Estimated by a model fitted to DFT

{"formula": "diamond cubic Si", "sg": "Fd-3m", "case": "Pd on Si's site next to interstitial Mn", "xc": "estimated HSE06", "remark": "shallow levels aren't counted", "E(+/0) - E_VBM [eV]": 0.69}
{"formula": "4H-SiC", "case": "(P_C–Li_Si) defect complex", "xc": "ML-predicted HSE06", "remark": "shallow levels aren't counted", "E(-/2-) - E_VBM [eV]": 1.53}
{"formula": "theta-Al2O3", "sg": "C2/m", "case": "Sr on Al's site next to interstitial N", "xc": "estimated HSE06", "remark": "shallow levels aren't counted", "E(-/2-) - E_VBM [eV]": 3.77}
{"formula": "wurtzite AlN", "case": "(N_i–Mn_Al) defect complex", "xc": "surrogate HSE06", "remark": "shallow levels aren't counted", "E(2-/4-) - E_VBM [eV]": 5.47}
{"formula": "quartz (SiO2)", "sg": "#154", "case": "(Sr_Si–Re_Si) defect complex", "xc": "ML-predicted HSE06", "remark": "shallow levels aren't counted", "E(0/-) - E_VBM [eV]": 3.39}
{"formula": "monoclinic HfO2", "sg": "P21/c", "case": "B on Hf's site next to W on Hf's site", "xc": "ML-predicted HSE06", "remark": "shallow levels aren't counted", "E(2+/+) - E_VBM [eV]": 0.54}
{"formula": "monoclinic ZrO2", "case": "(Mg_Zr–C_Zr) defect complex", "xc": "surrogate HSE06", "remark": "shallow levels aren't counted", "E(0/2-) - E_VBM [eV]": 1.7}
{"formula": "zinc blende GaAs", "case": "(Na_i–Li_i) defect complex", "xc": "estimated HSE06", "remark": "shallow levels aren't counted", "E(2+/0) - E_VBM [eV]": 1.24}